{"compound": "Ag", "system": "dilute-limit Ba incorporation", "method": "ML-r2SCAN", "heat of solution with respect to the pure elemental solute [eV]": 1.05}
{"compound": "A15 Mo", "system": "dilute-limit Cr incorporation", "method": "ML-r2SCAN", "heat of solution with respect to the pure elemental solute [eV]": 0.35}
{"compound": "As", "space_group": "Cmce, orthorhombic", "system": "dilute-limit Ga incorporation", "method": "ML-r2SCAN+rVV10", "heat of solution with respect to the pure elemental solute [eV]": 0.12}
{"compound": "bcc Al", "system": "dilute-limit S incorporation", "method": "ML-r2SCAN", "heat of solution with respect to the pure elemental solute [eV]": 0.80}